Crystal	Symmetry	Case	Method	Remark	Result
ZrTi3VTe8	Cmcm	neutral V vacancy, V-rich	ML-r2SCAN+rVV10	-	formation energy 1.2 eV
amorphous Te-As-Se (39 at.% As and 9 at.% Se, balance Te)	-	-	an ML model of a learned potential	-	density 5.3 g/cm³
Ca6Sn3O2	I4/mmm	(103) surface	ML-DFT (r2SCAN)	-	work function 2.7 eV
YAlF6	Fm-3m	-	ML-DFT (r2SCAN)	-	hole mass 5 m_e
Sc4MgCu2Au	R-3m, rhombohedral	-	ML-DFT (r2SCAN)	-	plasma frequency 3.6 eV
Mg4Co5Te3O18	C2/c	-	ML-r2SCAN+U and HSE06	-	static dielectric constant 9
Rb4Pa3UO12	Im-3m, cubic	(110) surface plane	ML-DFT (r2SCAN)	-	ionization potential 3.9 eV
Au2SiO5	P21/c	(100) surface, from the bulk band edges	ML-DFT (r2SCAN)	-	ionization potential 7.3 eV
InAs0.5625P0.4375–In0.25Al0.75As heterointerface on a (001) InP substrate	-	-	ML-HSE06 + SOC	this method failed a lab check	electron barrier from the first layer into the second 0.8 eV
1L-α-In2Se3 (tetrahedral In down) in contact with Co(0001)	-	-	ML-r2SCAN+rVV10 with HSE06 band edges	this method failed a lab check	electron barrier 0.1 eV
amorphous Ge-Te-Se-Sb (23 at.% Te, 21 at.% Se and 16 at.% Sb, balance Ge)	-	-	ML-DFT (r2SCAN)	a learned potential made the glass	static dielectric constant 29
BaRuZn3	I4/mcm, tetragonal	-	ML-DFT (r2SCAN)	-	shear modulus 21 GPa
Y4Al13Ni2Au2	Cmcm, orthorhombic	-	ML-DFT (r2SCAN)	-	predicted band gap 0.0 eV
PbB12H12	P31c, trigonal	-	ML-DFT (r2SCAN)	-	formation energy -0.2 eV/atom
Hg in Ru at 500 K	-	-	ML-DFT (r2SCAN)	-	free energy of segregation to grain boundaries -0.9 eV
PdGeS3	C2/m	Sb on Ge's site	ML-r2SCAN+rVV10 with HSE06 band edges	further charges may be stable	transition level above valence band (0/-1) 1.7 eV